Mg–Zr–O glass (24.5 at.% Mg, 17 at.% Zr and 58.5 at.% O); ML-r²SCAN+rVV10 (remark: a learned potential made the glass); formation energy -3.28 eV atom⁻¹
MgxZn1−xO (x = 0.125)/AlxGa1−xN (x = 0.3125) heterojunction, strained to AlN (0001); ML-HSE06+SOC (remark: this method failed a lab check); barrier height for holes going from Mg0.125Zn0.875O to Al0.3125Ga0.6875N 0.27 eV
P–Pb–O glass (22.5 at.% P, 10.6 at.% Pb and 66.9 at.% O); ML-r2SCAN (remark: a learned potential made the glass); ε(0) 10.5
CaTiO2 (0001) (No. 166), from the bulk band edges; ML-HSE06; ionization potential 3.72 eV
ScSnSe3 (No. 162); ML-r²SCAN+rVV10; elastic shear modulus 15.2 GPa
Ca2MgSb2 (Cmc21), Ge on Sb's site; ML-r²SCAN+rVV10 with HSE06 band edges (remark: further charges may be stable); E(0/-) - E_VBM 0.14 eV
Si–Al–Ti–O glass (23 at.% Si, 9.4 at.% Al, 2.4 at.% Ti and 65.1 at.% O); ML-r2SCAN (remark: a learned potential made the glass); formation energy -2.97 eV atom⁻¹
SrMn5Te6 (No. 12), at 300 K; ML-r2SCAN; κ_lat without phonon-isotope scattering 0.94 W/mK
barium aluminosilicate (No. 15); ML-r²SCAN and HSE06; high-frequency dielectric constant ε∞ 2.43
CsRbSb2Se4 (No. 1); ML-r2SCAN; high-frequency dielectric constant ε∞ 5.20
Ca5Ru2O8 (001) (No. 2), from the bulk band edges; ML-r2SCAN; ionization potential 2.62 eV
NiZn8Ga2 (C2/m), (100) surface; ML-r2SCAN; vacuum work function 4.28 eV
Tm2Mg3Rh (P4/mmm), neutral Tm vacancy, Tm-rich; ML-r2SCAN; defect formation enthalpy ΔHf 2.10 eV
Bi4Sb2Te3 (0001) (No. 164); ML-r²SCAN+D4; ionization potential 5.25 eV
OsB3O3Br2 (No. 12); ML-r²SCAN+rVV10; mh* 2.28 m_0
InxGa1−xAs (x = 0.1875)/AlAs1−xSbx (x = 0.3125) heterojunction, strained to GaAs (001); ML-HSE06+SOC (remark: this method failed a lab check); barrier height for electrons going from In0.1875Ga0.8125As to AlAs0.6875Sb0.3125 0.23 eV
Tl2AgAlF6 (No. 225); ML-r2SCAN; electron effective mass 0.57 m_0
amorphous Al52B21La15Ga12 oxide; ML-r²SCAN+rVV10 (remark: a learned potential made the glass); modulus of elasticity 101 GPa
KSc2TaO6 (R-3); ML-PBE0; total (electronic + ionic) dielectric constant 12.6
PdGa5 on InAlP2(110); ML-r2SCAN; interfacial energy per unit area (γ_int) 0.47 J/m2
NaTaxNb1−xO3 (x = 0.25)/PbSnO3 heterojunction, strained to PbSnO3 (001); an ML model of a dielectric-dependent hybrid+SOC (remark: this method failed a lab check); barrier height for holes going from NaTa0.25Nb0.75O3 to PbSnO3 -0.33 eV
Y2IrSn4 (No. 146); ML-r2SCAN; ΔEf -0.61 eV atom⁻¹
Y9TmIn7SbO27 (No. 2); ML-r2SCAN; total (electronic + ionic) dielectric constant 19.7
GaN/InxGa1−xN (x = 0.375) heterojunction, strained to GaN (10−10); ML-HSE06+SOC (remark: this method failed a lab check); barrier height for electrons going from GaN to In0.375Ga0.625N -0.87 eV